# Machine-learning estimates for real and hypothetical materials (not calculations)

With ML-r2SCAN meta-GGA, we obtain for HfCu6Si2 (space group P4/mmm, no. 123) an energy of formation of -0.21 eV/atom.

With ML-r2SCAN meta-GGA, we obtain for BaPt2Zn9 (space group I41/amd, no. 141) an energy of formation of -0.42 eV/atom.